Note: every value here is a machine-learned estimate of the named method's result; none was calculated or measured. Some random noise has been added.

Using surrogate r²SCAN, we find that the interfacial segregation energy for an extra Ru atom between lattice sites at the NiSi/SiGe(001) interface (remark: an idealized interface) is -2.4 eV.
For the Ca_Hf-B_i complex in HZO (HfZrO4) (Pc, an ordered alloy), we find the surrogate HSE complex binding energy (positive = bound) for neutral pair from neutral constituents to be about 6.15 eV.
At the surrogate r²SCAN level, the segregation energy (dopant energy at the best interface site minus that inside the semiconductor) for one Zn atom in an interstitial position at an interface site in the amorphous SixGe1−xO2 (x = 0.9)/Si(001) stack (remark: an idealized interface; a learned potential made the glass) is about -3.50 eV.
According to surrogate r²SCAN, the segregation energy (dopant energy at the best interface site minus that inside the semiconductor) for the Pd_i defect placed at the TiAl2-on-Si(001) interface (remark: an idealized interface) equals -1.6 eV.
As for the Ni interstitial sitting between the Pt2Sn3 film and the Si(110) surface (remark: an idealized interface), the dopant segregation energy (best interface site relative to the semiconductor interior, negative if the interface is preferred) with surrogate r²SCAN comes out at -1.13 eV.
For a system consisting of the B3V cluster in Ge (remark: all defects neutral), the surrogate HSE overall binding energy is 0.30 eV.
Method: surrogate r²SCAN+rVV10; property: work of adhesion (energy per area to part the interface into relaxed surfaces, leaving the impurity where the energy is lower); structure: the Ru(0001)/Zr-terminated orthorhombic perovskite-structured CaZrO3(010) boundary decorated with S at 0.47 monolayer coverage (remark: this method failed a lab check: a work of adhesion's change between two substrates); value: about 0.7 J/m2.
Going by surrogate r²SCAN+rVV10, the interfacial work of separation for the Cr(110)-on-N-terminated TaN(11-21) (ε-TaN type) interface carrying O at 0.17 monolayer coverage (remark: this method has passed no lab check, and failed one on pairs that react) should be 2.82 J/m2.
Going by surrogate HSE, the trap binding energy (last interstitial only, all species neutral, positive if trapped) for diamond cubic Si (Fd-3m) containing Cl at an interstitial site attached to the vacancy-centred Te2V cluster should be 3.4 eV.
The predicted attachment energy (one extra neutral interstitial joining a neutral cluster, positive if bound) for the Al interstitial trapped by a monovacancy with three C substituted in its first shell in diamond cubic Si (Fd-3m, no. 227), using surrogate HSE, is about 6.0 eV.
Surrogate r²SCAN relaxed separation work for Sn(100) bonded to Ga2O3(100) (β-gallia type) with 4.9 atoms/nm² of C in between (remark: not checked against measurements): about 0.2 J/m2.
For one N atom in an interstitial position at the interface that Ge(001) forms with Eu (remark: an idealized interface), the interfacial segregation energy (energy at the preferred interface site, taking the semiconductor interior as zero) at the surrogate r²SCAN level of theory is -3.68 eV.
System: Au(001) bonded to TaN-terminated ε-Fe2N-structured Ta2N(10-11) with 0.18 ML of S in between (remark: this method has passed no lab check, and failed one on pairs that react); functional: surrogate r²SCAN+rVV10; relaxed interfacial work of separation: about 1.6 J/m2.
Going by surrogate HSE, the binding energy for neutral pair from neutral constituents (energy released on pairing) for an interstitial Zn atom complexed with Re incorporated on the Zr sublattice in tetragonal O4SiZr (I41/amd, no. 141) should be about 4.18 eV.
Note that the surrogate r²SCAN relaxed adhesion energy (work per area to split the interface, minimized over which surface keeps the impurity) for Al(111) on rutile-structured SnO2(110) with 8.2 atoms of C per square nanometre between them (remark: not checked against measurements) is 1.04 J/m2.
Surrogate HSE puts the binding energy of the complex (neutral defects, energy cost of separating the pair) for the complex formed by sulfur substituting for germanium and vanadium substituting for germanium in zinc-blende Si₀.₅Ge₀.₅ (ordered alloy) at 1.0 eV.
The entry for an extra Al atom between lattice sites at the interface of Si(110) with an overlayer of Sn (remark: an idealized interface) records the surrogate r²SCAN interface segregation energy (referenced to the dopant inside the semiconductor, negative if the best interface site attracts it) as -1.88 eV.
For the Cr(110)/rock salt-structured NaF(001) boundary decorated with 8.0e14 atoms/cm² of F (remark: not checked against measurements), we find the surrogate r²SCAN relaxed separation energy per unit area to be about 0.3 J/m2.
